# Learned estimates of DFT results for possibly hypothetical materials

We ran ML-GW (G₀W₀@r2SCAN) on Li2BaSnTe4 in I-42m, tetragonal and found that its estimated energy gap is 1.7 eV. When MgSr4S5 in I-4, tetragonal is calculated with ML-r2SCAN, averaged at 300 K, over all directions, the average hole effective mass is 1.3 m0. When K2SnF4 in Cc is calculated with ML-r²SCAN, the average electron effective mass is 1.4 m0. When BaNi in Pnma is calculated with ML-r²SCAN, the electron-phonon resistivity at 300 K is 72 μΩ-cm. When F in Al at 550 K is calculated with ML-r²SCAN, the grain-boundary segregation free energy ΔG_seg is -0.8 eV. When amorphous Hf56Zr32Si12 oxynitride with 50% N is calculated with ML-r2SCAN with HSE06's shift (remark: a learned potential made the glass; this method failed a lab check), the estimated Eg (Tauc) is 3.2 eV. When the Cs2VF6(151) surface in Cmcm, orthorhombic (from the bulk band edges) is calculated with ML-HSE, the valence band maximum below the vacuum level is 7.0 eV. We ran ML-r2SCAN+rVV10 on BaCaCdP2 in Cmc21, orthorhombic and found that its compression modulus is 50 GPa. When ZnSb4 in P41212, tetragonal is calculated with ML-r²SCAN (remark: without LO-TO splitting), the highest-frequency Γ mode without LO–TO splitting is 194 cm-1. We ran ML-r2SCAN+rVV10 on the Au(111) [Fm-3m]/Ca3SnO(110) [Pm-3m] interface (remark: this method failed a lab check) and found that its ideal work of separation is 1.7 J/m². We ran ML-r²SCAN on Sm3Zn3Ge9P6N11 in P-1, triclinic and found that its mean linear CTE at 300 K is 6 ×10⁻⁶ K⁻¹. When the CsF(100) [Fm-3m]/TiNiSn(100) [F-43m] interface, coincidence cell 3 is calculated with ML-r2SCAN+rVV10 (remark: this method failed a lab check), the ideal work of separation is 0.8 J/m².